Values estimated by a neural network for materials that may not exist:

When Fe2SbIn (P63/mmc, No. 194) is calculated with ML-DFT (r2SCAN), the ρ_0λ product is 17.7 ×10⁻¹⁶ Ω m².
We ran ML-r²SCAN+rVV10 on BaBi2SnS6 (R3, No. 146) and found that its density of states effective mass of holes is 1.58 m_0.
When CaHf7O15 (P1, No. 1) is calculated with ML-DFT (r2SCAN), the bandgap (r2SCAN, SOC not included) is 4.76 eV.
When C8H12CdBr8O4 (P21/c, No. 14) is calculated with ML-r²SCAN+SOC, the conduction-band spin-splitting coefficient α is 0.0000 eV Å.